Machine-learning estimates, not calculations

- monoclinic HfO2, extra, interstitial oxygen atom beside a hafnium vacancy: ML-predicted HSE06 neutral-state association energy 1.94 eV
- Hf0.5Zr0.5O2 in hafnia's polar orthorhombic form, with Hf and Zr in alternate (001) planes, tungsten at a hafnium site next to an oxygen vacancy: surrogate HSE06 fixed-charge binding energy for W_Hf(0) + v_O(0) → W_Hf–v_O(0) 0.77 eV
- CuAu-I ordered InGaAs2, nearest-neighbour pair of the V_As defect and one Na atom in place of a host Ga atom, an ordered alloy: ML-predicted HSE06 binding energy (positive if they attract) (Na_Ga(0) + v_As(+1) → Na_Ga–v_As(+1)) 1.33 eV
- zircon-type HfSiO4, Te on the O sublattice paired with As substituting for Hf at nearest-neighbour distance: estimated HSE06 binding energy with the Fermi level at the valence band's top -0.25 eV
- hexagonal BN, nearest-neighbour pair of the F_i defect and B on the N sublattice: ML-estimated HSE06 binding energy (positive if they attract) (Fermi level at the conduction band's bottom) -0.66 eV
- 4H-SiC, F_Si-Ga_Si complex: ML-estimated HSE06 neutral-state association energy 2.55 eV
- bulk 2H-WSe2, Ba on W's site next to N on Se's site: ML-estimated HSE06 complex binding energy, Ba_W(0) + N_Se(-1) → Ba_W–N_Se(-1) 0.91 eV
- β-Si3N4, vacant Si site next to Ta on the Si sublattice: estimated HSE06 neutral complex dissociation energy 4.58 eV
- zinc-blende GaAs, Mo_Ga-Cu_i pair: ML-HSE06 equilibrium binding energy at mid-gap 0.29 eV
- β-Ga2O3, substitutional Mo on the Ga site immediately neighbouring an interstitial Li atom: ML-predicted HSE06 binding energy (positive if they attract) (between neutral defects) 0.08 eV
- monoclinic ZrO2 (space group P21/c), Zr vacancy paired with a vacancy left by a missing Zr atom at nearest-neighbour distance: estimated HSE06 binding energy (positive if they attract) (v_Zr(-4) + v_Zr(0) → v_Zr–v_Zr(-4)) 1.29 eV
- wurtzite AlN, O_i defect adjacent to Mg on the Al sublattice: ML-predicted HSE06 pair binding energy at total charge -1 0.4 eV
- rock-salt MgO, nearest-neighbor pair of a C_i interstitial and Na on the Mg site: estimated HSE06 E_B (neutral) 3.9 eV
- rhombohedral LaAlO3, first-neighbour pair formed by the Zn-on-Al substitution and the In-on-La substitution: surrogate HSE06 Fermi-level-dependent binding energy at the valence band's top 0.17 eV
- silicon, interstitial Li next to interstitial Na: ML-HSE06 binding energy (attraction positive) for Li_i(+1) + Na_i(+1) + 2 e⁻ → Li_i–Na_i(0) 0 eV
- rutile GeO2, B_Ge-Ga_O pair: ML-HSE06 energy released by the reaction B_Ge(-1) + Ga_O(+5) → B_Ge–Ga_O(+4) 3.89 eV